Estimated by a model fitted to DFT

## Ba4Sb2O(101) (I4/mmm)/SmSI(0001) (R-3m) stack
ML-r²SCAN+rVV10 results
W_sep: 0.42 J/m2

## ZrAl3(001) (I4/mmm)/ScF3(100) (Pm-3m) stack
ML-r²SCAN+rVV10 results
remark: this method failed a lab check: work of separation
W_sep: 0.78 J/m2

## P63/mmc Ti(10-10) on Fm-3m Co2FeAl(100)
ML-r²SCAN+rVV10 results
W_sep: 5.52 J/m2

## K2Te(110) (Fm-3m)/RbBr(100) (Fm-3m) stack
ML-r²SCAN+rVV10 results
W_sep: 0.21 J/m2

## CrO2(100) (P4_2/mnm)/ScPt3(100) (Pm-3m) stack
ML-r²SCAN+rVV10 results
W_sep: 2.61 J/m2

## Al(001) on top of LaInO3(001)
ML-r²SCAN+rVV10 results
remark: this method failed a lab check: a work of adhesion's change between two substrates
W_sep: 2.14 J/m2

## NiB(110) (Cmcm)/CaSnF6(11-20) (R-3) stack
ML-r²SCAN+rVV10 results
remark: this method failed a lab check: work of separation
W_sep: 0.81 J/m2

## Mo2B(211) (I4/mcm)/Mo2GaC(10-12) (P6_3/mmc) stack
ML-r²SCAN+rVV10 results
W_sep: 3.92 J/m2

## I4/mmm In(001) on Pmn21 Cu3PSe4(110)
ML-r²SCAN+rVV10 results
remark: this method failed a lab check: work of separation
W_sep: 0.5 J/m2

## P6222 NbGe2(0001) on Pm-3m ScAl3(111)
ML-r²SCAN+rVV10 results
W_sep: 3.03 J/m2

## YRh2(110) (Fd-3m)/LaAlO3(11-20) (R-3c) stack
ML-r²SCAN+rVV10 results
remark: this method failed a lab check: work of separation
W_sep: 1.88 J/m2

## Tl2PtCl6(111) (Fm-3m)/MgAl2C2(0001) (P-3m1) stack
ML-r²SCAN+rVV10 results
W_sep: 1.09 J/m2

## InSe(0001) (P6_3/mmc)/C(111) (Fd-3m) stack
ML-r²SCAN+rVV10 results
W_sep: 0.8 J/m2

## YbSi2(11-21) (P6/mmm)/Ni3C(10-14) (R-3c) stack
ML-r²SCAN+rVV10 results
W_sep: 4.08 J/m2

## Cu15Si4(110) (I-43d)/Co2AlSi2(11-20) (P-3m1) stack
ML-r²SCAN+rVV10 results
W_sep: 3.12 J/m2

## ThOSe(001) (P4/nmm)/SnTe(100) (Fm-3m) stack
ML-r²SCAN+rVV10 results
W_sep: 0.32 J/m2

## Cu(110) (Fm-3m)/Zr2Se(010) (Pnnm) stack
ML-r²SCAN+rVV10 results
W_sep: 2.82 J/m2

## F-43m AlSb(110) on Fm-3m BaSe(100)
ML-r²SCAN+rVV10 results
W_sep: 0.35 J/m2

## Cmcm ZrSi2(001) on F-43m BeSe(110)
ML-r²SCAN+rVV10 results
remark: this method failed a lab check: work of separation
W_sep: 0.62 J/m2

## Hf(0001) (P6_3/mmc)/InP(111)A (F-43m) stack
ML-r²SCAN+rVV10 results
remark: this method failed a lab check: work of separation
W_sep: 2.89 J/m2

## I-43m Li3NbO4(110) on R-3m NaInSe2(11-20)
ML-r²SCAN+rVV10 results
W_sep: 0.71 J/m2

## Bi12SiO20(110) (I23)/RbI(110) (Fm-3m) stack
ML-r²SCAN+rVV10 results
W_sep: 0.56 J/m2

## Ni3Sn4(100) (C2/m)/MgAl2C2(10-11) (P-3m1) stack
ML-r²SCAN+rVV10 results
remark: this method failed a lab check: work of separation
W_sep: 2.32 J/m2

## Pm-3m TmIn3(100) on P6/mmm TaB2(10-12)
ML-r²SCAN+rVV10 results
W_sep: 3.14 J/m2

## SmRh(100) (Pm-3m)/LaTaO4(011) (P2_1/c) stack
ML-r²SCAN+rVV10 results
remark: this method failed a lab check: work of separation
W_sep: 1.61 J/m2

## TiC(100) (Fm-3m)/W5Si3(100) (I4/mcm) stack
ML-r²SCAN+rVV10 results
W_sep: 2.17 J/m2

## CrB(111) (Cmcm)/LuS(100) (Fm-3m) stack
ML-r²SCAN+rVV10 results
W_sep: 2.35 J/m2

## Sr4P2O(101) (I4/mmm)/KCl(100) (Fm-3m) stack
ML-r²SCAN+rVV10 results
W_sep: 0.47 J/m2

## Fe2B(101) (I4/mcm)/Sr4P2O(110) (I4/mmm) stack
ML-r²SCAN+rVV10 results
remark: this method failed a lab check: work of separation
W_sep: 1.08 J/m2

## Cr3C(011) (Pnma)/BaPd(111) (Cmcm) stack
ML-r²SCAN+rVV10 results
W_sep: 2.32 J/m2

## NaScO2(10-14) (R-3m)/MgSb2O6(001) (P4_2/mnm) stack
ML-r²SCAN+rVV10 results
W_sep: 1.69 J/m2

## SrGd2O4(001) (Pnma)/TbN(100) (Fm-3m) stack
ML-r²SCAN+rVV10 results
W_sep: 1.03 J/m2